# A fitted model's guesses for real and hypothetical materials (not simulated directly)

When C in the Pd matrix (T = 600 K) is calculated with ML-r²SCAN, the free energy change per solute atom on segregation from the bulk to grain boundaries is -0.25 eV.